To the reader: each result here is what a machine-learned model estimates the named functional would give, not a calculation or measurement. Some random noise has been added.

Note that the ML-HSE06 E_bind (positive = bound) for neutral pair from neutral constituents for an interstitial Ag atom paired with an interstitial Nb atom in zinc-blende SiGe (F-43m, ordered arrangement of the alloy atoms) is 0.8 eV.
With ML-HSE06, the binding energy of the complex (positive if bound) for neutral defects for Fe at an interstitial site adjacent to an Y-for-Ge substitution in zincblende SiGe (F-43m, cubic, long-range-ordered alloy) is 2.5 eV.
If you need the incremental binding energy (separate cluster and interstitial minus the combined complex, all neutral) for one Ni atom in an interstitial position attached to a single SeV defect in silicon, ML-HSE06 gives about 3.2 eV.
In ML-HSE06, the complex binding energy (neutral defects, energy released on pairing) associated with N on Ge's site next to interstitial N in zinc-blende SiGe (F-43m, an ordered alloy) is 2.4 eV.
The ML-HSE06 data give the binding energy (positive if they attract) (between neutral defects) for the complex formed by interstitial molybdenum and interstitial hydrogen in germanium (Ge) as about 1.4 eV.
The ML-HSE06 prediction for the complex binding energy (neutral defects, energy cost of separating the pair) of a zirconium–tantalum defect pair (Zr_i–Ta_Ge) in diamond-cubic germanium (Fd-3m) is 1.9 eV.
Q: What is the ML-HSE06 sequential binding energy (energy with which the preformed neutral cluster holds one further neutral interstitial) for the vacancy-dopant cluster SiV in Ge (germanium) with Hf at an interstitial site attached? A: about 3.55 eV.
The capture energy (drop in energy on adding one neutral interstitial to the neutral cluster) obtained with ML-HSE06 for a monovacancy with one Be substituted in its first shell in diamond-cubic Ge (Fd-3m) after capturing one F atom in an interstitial position is 2.4 eV.
The predicted pairing energy (neutral pair from neutral constituents, positive means attraction) for F on Si's site next to interstitial Pd in diamond cubic Si (Fd-3m), using ML-HSE06, is 2.8 eV.
This section concerns a F_i-Mn_Si pair in diamond cubic silicon, whose pairing energy (neutral defects, energy cost of separating the pair) in ML-HSE06 is 0.5 eV.
This section concerns the In_Ge–Li_i center in diamond-cubic germanium, whose pair binding energy for neutral pair from neutral constituents (positive if bound) in ML-HSE06 is 1.45 eV.
The ML-HSE06 value of the binding energy E_b for neutral defects (> 0 is attractive) for interstitial B next to interstitial Cr in diamond-cubic Ge (Fd-3m) is 2.2 eV.
For a platinum–oxygen defect pair (Pt(i)–O(Si)) in diamond cubic Si, the ML-HSE06 pair binding energy (positive = bound) for neutral pair from neutral constituents is about 2.6 eV.
[ML-HSE06] The cluster binding energy (isolated neutral vacancy and dopants minus the neutral cluster) for a cluster of two Se and one S substituted next to a vacancy in α-Ge is 6.74 eV.
